Surrogate-model predictions

Te(101̄0) [P3₁21] on Ar(100) [Fm3̄m]; ML-r2SCAN+rVV10; work of interfacial separation 0.14 J m⁻²
Nb₃S₄(101̄0) [P6₃/m] on CsAu(110) [Pm3̄m]; ML-r2SCAN+rVV10 (remark: this method failed a lab check: work of separation); work of interfacial separation 1.32 J m⁻²
Ag(111) [Fm3̄m] on Ta₂Ni(101) [I4/mcm]; ML-r2SCAN+rVV10; work of interfacial separation 3.13 J m⁻²
LaZn(110) [Pm3̄m] on Ta₂C(011̄1) [P3̄m1]; ML-r2SCAN+rVV10; work of interfacial separation 2.56 J m⁻²
Pm-3m TiTc(100) on Fm-3m Fe3Al(100); ML-r2SCAN+rVV10; work of interfacial separation 5.31 J m⁻²
Ta₂Ni(110) [I4/mcm] on Sc₂C(0001) [P3̄m1]; ML-r2SCAN+rVV10; work of interfacial separation 3.33 J m⁻²
I41md NbP(001) on Cmcm Pd3Te2(010); ML-r2SCAN+rVV10; work of interfacial separation 3.24 J m⁻²
ZrSi₂(021) [Cmcm] on Li₂Te(111) [Fm3̄m]; ML-r2SCAN+rVV10 (remark: this method failed a lab check: work of separation); work of interfacial separation 0.46 J m⁻²
NbB(010) [Cmcm] on NiSb(101̄0) [P6₃/mmc]; ML-r2SCAN+rVV10; work of interfacial separation 2.93 J m⁻²
LaNi₂(110) [Fd3̄m] on Lu₂WO₆(001) [P2/c]; ML-r2SCAN+rVV10 (remark: this method failed a lab check: work of separation); work of interfacial separation 2.36 J m⁻²
Pm-3m NbRh3(100) on P63/mmc VP(10-10); ML-r2SCAN+rVV10; work of interfacial separation 4.14 J m⁻²
Fm-3m MgO(100) on F-43m VFeSb(100); ML-r2SCAN+rVV10; work of interfacial separation 1.14 J m⁻²
Cmcm ScGe2(010) on P4/nmm CuMnAs(100); ML-r2SCAN+rVV10; work of interfacial separation 2.21 J m⁻²
NbRh₃(100) [Pm3̄m] on Ti₂C(100) [Fd3̄m]; ML-r2SCAN+rVV10; work of interfacial separation 4.28 J m⁻²
Cu₂CdSnS₄(001) [I4̄2m] on Ba₂ZnO₃(001) [C2/c]; ML-r2SCAN+rVV10; work of interfacial separation 0.72 J m⁻²
P-3m1 BaMg2As2(10-11) on Pnma YAlO3(001); ML-r2SCAN+rVV10; work of interfacial separation 1.11 J m⁻²